Learned estimates of DFT results for real and hypothetical materials (not simulated directly).

SbCoO<sub>4</sub> (10-2) surface (space group P2<sub>1</sub>/m), from the bulk band edges
functional: ML-HSE06
ionization energy: 8.82 eV

SrTe<sub>2</sub> (210) surface (space group Pa-3), from the bulk band edges
functional: ML-r2SCAN
ionization energy: 5.10 eV

CsHg<sub>5</sub>Br<sub>11</sub> (11-1) surface (space group C2/m), from the bulk band edges
functional: ML-HSE06
ionization energy: 7.23 eV

Sr<sub>2</sub>Mn(PO<sub>4</sub>)(P<sub>2</sub>O<sub>7</sub>) (space group P2<sub>1</sub>/c), (010) surface, from the bulk band edges
functional: ML-r2SCAN+U
ionization energy: 6.75 eV

Bi<sub>3</sub>InO<sub>6</sub> (0001) surface (space group R-3), from the bulk band edges
functional: ML-HSE06
ionization energy: 5.35 eV

BaUTaO6 (space group P-31c), (0001) surface, from the bulk band edges
functional: ML-r2SCAN+U
ionization energy: 2.98 eV

YGaF6 (space group Fm-3m), (210) surface, from the bulk band edges
functional: ML-HSE06
ionization energy: 11.60 eV

AlLiO<sub>2</sub> (0001) surface (space group P6<sub>3</sub>/mmc), from the bulk band edges
functional: ML-HSE06
ionization energy: 4.75 eV

KZn4(BO3)3 (space group P2/c), (100) surface, from the bulk band edges
functional: ML-HSE06
ionization energy: 7.13 eV

C<sub>11</sub>H<sub>9</sub>F<sub>2</sub>N<sub>5</sub>OS (100) surface (space group P-1), from the bulk band edges
functional: ML-HSE06
ionization energy: 6.13 eV

YBeAlO<sub>4</sub> (211) surface (space group Pnma), from the bulk band edges
functional: ML-HSE06
ionization energy: 7.61 eV

Y<sub>2</sub>ZnS<sub>4</sub> (100) surface (space group Cmc2<sub>1</sub>), from the bulk band edges
functional: ML-HSE06
ionization energy: 6.32 eV

Tb<sub>5</sub>O<sub>4</sub>(SeO<sub>3</sub>)<sub>2</sub>Cl<sub>3</sub> (11-1) surface (space group C2/m), from the bulk band edges
functional: ML-r2SCAN
remark: 4f levels left out
ionization energy: 7.02 eV

Ba<sub>2</sub>ZnMoO<sub>6</sub> (100) surface (space group Fm-3m), from the bulk band edges
functional: ML-r2SCAN
ionization energy: 4.14 eV

Ta<sub>4</sub>Co<sub>5</sub>Sb<sub>5</sub> (102) surface (space group I-4), from the bulk band edges
functional: ML-r2SCAN+rVV10
ionization energy: 4.97 eV

MgAgTeF (101) surface (space group P4/nmm), from the bulk band edges
functional: ML-r2SCAN
ionization energy: 4.92 eV

Rb2UF6 (space group Cmcm), (021) surface, from the bulk band edges
functional: ML-r2SCAN+U
ionization energy: 4.60 eV

SrMo<sub>2</sub>O<sub>2</sub>(P<sub>2</sub>O<sub>7</sub>)<sub>2</sub> (100) surface (space group P2<sub>1</sub>/c), from the bulk band edges
functional: ML-HSE06
ionization energy: 8.73 eV

MnFeVO<sub>5</sub> (001) surface (space group Pnma), from the bulk band edges
functional: ML-r2SCAN+U
ionization energy: 6.09 eV

boron dihydride (101) surface (space group Cm), from the bulk band edges
functional: ML-r2SCAN
ionization energy: 7.79 eV

Pb<sub>2</sub>CdNpO<sub>6</sub> (10-1) surface (space group P2<sub>1</sub>/c), from the bulk band edges
functional: ML-r2SCAN
ionization energy: 5.46 eV

RbInZrF<sub>6</sub> (0001) surface (space group P-31c), from the bulk band edges
functional: ML-HSE06
ionization energy: 6.06 eV

C8H5BrN2S (space group P-1), (100) surface, from the bulk band edges
functional: ML-r2SCAN+rVV10
ionization energy: 5.61 eV

RbBiSiSe<sub>4</sub> (110) surface (space group P2<sub>1</sub>/c), from the bulk band edges
functional: ML-r2SCAN+rVV10
ionization energy: 5.40 eV